# Learned estimates of DFT results for materials that may not exist (not first-principles results)

Q: What does ML-r2SCAN give for amorphous SiO2/HfO2 with an oxide layer of 75% Na and 25% Ba (remark: a learned potential made the glass; this method failed a lab check; the HfO2 is largely crystalline)?
A: The ΔVT is -1.57 V.

Task: estimate the ML-r2SCAN result for an amorphous SiO2/HfO2 gate stack with 10.9×10¹⁴ cations/cm² in its InO_x dipole layer (remark: a learned potential made the glass; this method failed a lab check; the HfO2 is largely crystalline).
Answer: ΔVT -0.17 V

Task: estimate the ML-r2SCAN result for an amorphous SiO2/HfO2 stack with an oxide layer whose cations are 75% scandium and 25% gallium (remark: a learned potential made the glass; this method failed a lab check; the HfO2 is largely crystalline).
Answer: ΔVT -0.09 V

Q: What does ML-r2SCAN give for an amorphous SiO2/HfO2 stack with an oxide layer whose cations are 75% sodium and 25% tin (remark: a learned potential made the glass; this method failed a lab check; the HfO2 is largely crystalline)?
A: The ΔVT is -1.26 V.

Task: estimate the ML-r2SCAN result for an amorphous SiO2/HfO2 stack with an oxide layer whose cations are 50% gadolinium and 50% sodium (remark: a learned potential made the glass; this method failed a lab check; the HfO2 is largely crystalline).
Answer: ΔVT -1.10 V

Task: estimate the ML-r2SCAN result for amorphous SiO2/HfO2 with an oxide layer of 75% Yb and 25% Ra (remark: a learned potential made the glass; this method failed a lab check; the HfO2 is largely crystalline).
Answer: ΔVT -0.57 V

Q: What does ML-r2SCAN give for amorphous SiO2/HfO2 with an oxide layer of 75% B and 25% Sm (remark: a learned potential made the glass; this method failed a lab check; the HfO2 is largely crystalline)?
A: The ΔVT is -0.27 V.

Task: estimate the ML-r2SCAN result for an amorphous SiO2/HfO2 stack with an oxide layer whose cations are 75% praseodymium and 25% strontium (remark: a learned potential made the glass; this method failed a lab check; the HfO2 is largely crystalline).
Answer: ΔVT -0.80 V

Q: What does ML-r2SCAN give for amorphous SiO2/HfO2 with an oxide layer of Tm, at 10.9×10¹⁴ cations/cm² (remark: a learned potential made the glass; this method failed a lab check; the HfO2 is largely crystalline)?
A: The ΔVT is -0.24 V.

Q: What does ML-r2SCAN give for an amorphous SiO2/HfO2 stack with an oxide layer whose cations are 75% tin and 25% cerium (remark: a learned potential made the glass; this method failed a lab check; the HfO2 is largely crystalline)?
A: The ΔVT is -0.17 V.

Task: estimate the ML-r2SCAN result for an amorphous SiO2/HfO2 stack with an oxide layer whose cations are 75% tantalum and 25% radium (remark: a learned potential made the glass; this method failed a lab check; the HfO2 is largely crystalline).
Answer: ΔVT -0.56 V

Q: What does ML-r2SCAN give for amorphous SiO2/HfO2 with an oxide layer of 75% Ra and 25% Dy (remark: a learned potential made the glass; this method failed a lab check; the HfO2 is largely crystalline)?
A: The ΔVT is -0.94 V.

Q: What does ML-r2SCAN give for amorphous SiO2/HfO2 with an oxide layer of 75% Sn and 25% Au (remark: a learned potential made the glass; this method failed a lab check; the HfO2 is largely crystalline)?
A: The ΔVT is -0.21 V.

Q: What does ML-r2SCAN give for the amorphous SiO2/HfO2 interface modified by a layer of beryllium oxide (remark: a learned potential made the glass; this method failed a lab check; the HfO2 is largely crystalline)?
A: The ΔVT is 0.05 V.

Task: estimate the ML-r2SCAN result for an amorphous SiO2/HfO2 stack with an oxide layer whose cations are 75% magnesium and 25% thorium (remark: a learned potential made the glass; this method failed a lab check; the HfO2 is largely crystalline).
Answer: ΔVT -0.34 V

Q: What does ML-r2SCAN give for an amorphous SiO2/HfO2 stack with an oxide layer whose cations are 50% magnesium and 50% promethium (remark: a learned potential made the glass; this method failed a lab check; the HfO2 is largely crystalline)?
A: The ΔVT is -0.46 V.